A fitted model's guesses for real and hypothetical materials:

Calculations on Cs$_{2}$BeSnTe$_{3}$S (space group P$\bar{1}$) (temperature: 300) with ML-r²SCAN yield a r2SCAN-BTE orientationally averaged lattice thermal conductivity at 300 K in the isotopically pure limit of 0.42 W/m·K.
With ML-r²SCAN+rVV10 with HSE06 band edges, we obtain for Fm-3m Pt(110) on Fm-3m SnF3(100) (remark: this method failed a lab check) an n-SBH of 1.73 eV.